Formula  Space group  Case  Method  Remark  Result
a-Sn19.2W7B5.8O68.1  -  -  ML-r2SCAN with HSE06's shift  a learned potential made the glass; this method failed a lab check  estimated band gap energy by the Tauc method 3.60 eV
NpSnBr6  R-3  -  ML-r2SCAN+U  -  estimated energy gap 1.12 eV
amorphous Sb72Y28 oxynitride with 5% N  -  -  ML-r2SCAN  a learned potential made the glass  formation energy E_f -2.14 eV/atom
C8H8Cl2MgAs4O8  #15  -  ML-r2SCAN+rVV10  -  hole effective mass mp* 6.4 mₑ
AgAu6  #148  (21-34) surface plane  ML-r2SCAN  -  surface energy σ 0.98 J/m^2
Cu2ZnGeSe4(101)/MgBe2N2(0001) interface  -  -  ML-r2SCAN+rVV10  this method failed a lab check  interfacial work of separation 0.46 J/m^2
monolayer GaSe in contact with PdBi2  -  -  ML-r2SCAN+rVV10 with HSE06 band edges  this method failed a lab check  n-type Schottky barrier 0.51 eV
FrSc5Se8  #12  -  ML-r2SCAN and r2SCAN+rVV10  -  static relative permittivity 19.3